Note: every value here is a machine-learned estimate of the named method's result; none was calculated or measured. Some random noise has been added.

When a complex of the Na_i defect and Mn at an interstitial site at nearest-neighbour separation in Si (Fd-3m) (remark: all defects neutral) is treated with estimated HSE06, the pairwise binding energy is about 0.9 eV.
Modelling the O-on-Ge substitution next to the Sc_i defect in SiGe (F-43m) with estimated HSE06, one finds that the binding energy (neutral pair relative to its separate neutral parts, positive if bound) is 2.1 eV.
We consider a film of Cu(111) on rock salt-type LiF(110) with 8.1 S atoms per square nanometre at the interface (remark: not checked against measurements), for which the estimated r2SCAN interfacial work of separation is 0.2 J/m2.
Within the estimated HSE06 approximation, the binding energy for the nearest-neighbour pair of N occupying one Si site and In substituting for Si in Si (remark: all defects neutral) takes the value about 2.1 eV.
The value we adopt for the estimated r2SCAN+rVV10 relaxed work of adhesion of Ba(110) bonded to anti-CdI2-type Ta2C(01-11) with an amount of Cl equivalent to 2.00 ML in between (remark: this method has passed no lab check, and failed one on pairs that react) is about 0.7 J/m².
Estimated interface segregation energy (lowest-energy interface site minus semiconductor bulk site) for Mg substituting for Si at the junction of WP2 (relaxed from COD 1537273) and Si(111) (remark: an idealized interface) (estimated r2SCAN): -2.7 eV.
Property: work of adhesion (energy per area to part the interface into relaxed surfaces, leaving the impurity where the energy is lower); system: Sb(0001) on Hf-ended aluminium diboride-type HfB2(0001) with B at a dose of 2.9e14 cm^-2 trapped beneath the film (remark: this method has passed no lab check, and failed one on pairs that react); estimated r2SCAN+rVV10 value: 2.0 J/m².
Result for the Sb-on-Ge substitution in the first coordination shell of one N atom in place of a host Ge atom in Ge (remark: all defects neutral), estimated HSE06 level, binding energy: 1.3 eV.
If estimated HSE06 is used for the vacancy-dopant cluster B3V in silicon (remark: all defects neutral), the resulting total vacancy-dopant binding energy is 1.71 eV.
The estimated HSE06 number for the complex binding energy (sum of the two neutral formation energies minus that of the neutral pair) of one Nb atom in an interstitial position and the Zn_N substitutional defect in adjacent positions in the Si2N2O lattice is about 3.3 eV.
As for the Cu(111)/TaSi2(0001) (C40 structure) interface with 14.0 atoms/nm² of F (remark: not checked against measurements), the work of separation (relaxed, with the impurity staying on whichever surface gives the lower energy) with estimated r2SCAN comes out at 0.8 J/m2.
Modelling the nearest-neighbour configuration of the C_i defect and an extra Mn atom between lattice sites in HfO2 (Pca21) with estimated HSE06, one finds that the pair stabilization energy (energy saved by combining two neutral defects into a neutral complex) is 4.26 eV.
For reference, the estimated r2SCAN dopant segregation energy for As on the Si sublattice where Ti3Sb meets Si(001) (remark: an idealized interface) is -1.3 eV.
Property: segregation energy (negative when the best interface site is more stable than a site inside the semiconductor); system: an interstitial Pd atom at the buried interface of Ag3Sb-covered Si(111) (remark: an idealized interface); estimated r2SCAN value: -1.61 eV.
For a defect pair in SnO (P4/nmm) with the S interstitial next to the Sb-on-O substitution (remark: all defects neutral), we find the estimated HSE06 pair binding energy to be 0.2 eV.
The estimated r2SCAN result for the relaxed interfacial work of separation of the Ru(0001)/tetragonal zirconia-type HfO2(001) boundary decorated with F at a dose of 1.0e15 cm^-2 (remark: not checked against measurements) is about 0.7 J/m2.
